ML estimates for known or invented materials.

When tetragonal Cd1 Cu2 F8 Sr1 (No. 82) is calculated with ML-r²SCAN shifted to the HSE06 gap, the ordinary-ray index of refraction at a wavelength of 589 nm is 1.54.
We ran ML-r²SCAN+U shifted to the HSE06 gap on rhombohedral B1 Bi2 Cr1 O6 (No. 146) and found that its ordinary-ray index of refraction at a wavelength of 589 nm is 2.40.
We ran ML-r²SCAN shifted to the HSE06 gap on trigonal F6 Pd1 Rb1 Rh1 (No. 149) and found that its ordinary-ray index of refraction at a wavelength of 589 nm is 1.67.
When Li3Pa3Al8As9N5 (R3) is calculated with ML-r²SCAN shifted to the HSE06 gap + SOC, the ordinary-ray index of refraction at a wavelength of 589 nm is 3.76.
When Rb4Zr2Se2Br2O3 (I4/mmm) is calculated with ML-r²SCAN+rVV10 shifted to the HSE06 gap, the ordinary-ray index of refraction at a wavelength of 589 nm is 2.15.
When hexagonal Nb2 O9 Sr4 (No. 176) is calculated with ML-r²SCAN shifted to the HSE06 gap, the ordinary-ray index of refraction at a wavelength of 589 nm is 1.95.
We ran ML-r²SCAN+rVV10 shifted to the HSE06 gap on tetragonal Be4 Cs3 K3 Mg2 P6 (No. 139) and found that its ordinary-ray index of refraction at a wavelength of 589 nm is 2.71.
When rhombohedral Cr1 O6 Sc2 Y1 (No. 146) is calculated with ML-r²SCAN+U shifted to the HSE06 gap, the ordinary-ray index of refraction at a wavelength of 589 nm is 2.07.